Estimates from a network trained on simulations for possibly hypothetical materials (not simulated directly):

ML-r2SCAN meta-GGA run on ScNb2Cr7N4 [P-3m1, no. 164] finished: smallest intraband plasma frequency = 1.02 eV